Calculated results with some random noise added

- 4H-SiC (P63mc), F on C's site next to Mg on Si's site: approximate HSE association energy for n-type limit, EF = Ec (isolated defects minus complex) 2.43 eV